Surrogate-model predictions

surrogate DFT-HSE06 run on monoclinic HfO2 (space group P21/c), Al on Hf's site next to interstitial N (remark: shallow levels aren't counted) finished: (2-/4-) charge transition level above the VBM = 4 eV